Estimated by a model fitted to DFT

{"formula": "Ti6Ge5(010) on CuCl(110)", "xc": "estimated r2SCAN+rVV10", "remark": "this method failed a lab check: work of separation", "work of interfacial separation [J m⁻²]": 1.8}
{"formula": "P-3m1 SrMg2Sb2(0001) on P63/mmc WS2(0001)", "xc": "estimated r2SCAN+rVV10", "work of interfacial separation [J m⁻²]": 0.4}
{"formula": "TiAl(110) on Cu3Ge(100)", "xc": "estimated r2SCAN+rVV10", "work of interfacial separation [J m⁻²]": 2.8}
{"formula": "Pm(0001) on NbSi2(0001)", "xc": "estimated r2SCAN+rVV10", "work of interfacial separation [J m⁻²]": 3.1}
{"formula": "Fe(110) on Sc2O3(110)", "xc": "estimated r2SCAN+rVV10", "remark": "this method failed a lab check: work of separation", "work of interfacial separation [J m⁻²]": 1.3}
{"formula": "NbIr(101) on YAg(100)", "xc": "estimated r2SCAN+rVV10", "work of interfacial separation [J m⁻²]": 3.6}
{"formula": "hexagonal Co(0001) on LaZn5(10-10)", "xc": "estimated r2SCAN+rVV10", "work of interfacial separation [J m⁻²]": 3.1}
{"formula": "DyH2(110) on HfRu(100)", "xc": "estimated r2SCAN+rVV10", "work of interfacial separation [J m⁻²]": 2.9}
{"formula": "KO(110) on YOF(01-12)", "xc": "estimated r2SCAN+rVV10", "work of interfacial separation [J m⁻²]": 0.6}
{"formula": "HgPo(100) on YGe3(010)", "xc": "estimated r2SCAN+rVV10", "work of interfacial separation [J m⁻²]": 1.9}
{"formula": "Fe(110) in contact with Sr-terminated SrVO3(001)", "xc": "estimated r2SCAN+rVV10", "remark": "this method has passed no lab check, and failed one on pairs that react", "work of separation (WoS) [J m⁻²]": 1.2}
{"formula": "cubic NbN(100) on PtGe2(101)", "xc": "estimated r2SCAN+rVV10", "work of interfacial separation [J m⁻²]": 2}
{"formula": "Ce(111) in contact with LaOBr(001)", "xc": "estimated r2SCAN+rVV10", "remark": "this method failed a lab check: a work of adhesion's change between two substrates", "work of separation (WoS) [J m⁻²]": 0.7}
{"formula": "Pt2Si(100) on Fe(110)", "xc": "estimated r2SCAN+rVV10", "work of interfacial separation [J m⁻²]": 4.3}
{"formula": "NiGe(101) on CaGeN2(110)", "xc": "estimated r2SCAN+rVV10", "remark": "this method failed a lab check: work of separation", "work of interfacial separation [J m⁻²]": 2.1}
{"formula": "P4/mmm CuAu(101) on Fm-3m TaC(100)", "xc": "estimated r2SCAN+rVV10", "work of interfacial separation [J m⁻²]": 2.1}